Compound	Space group	System	Functional	Mean lattice thermal conductivity with one isotope of each element at 300 K by the Boltzmann equation in r2SCAN [W/(m K)]
cubic HfPdPb	F-43m, no. 216	temperature: 300	ML-r2SCAN meta-GGA	11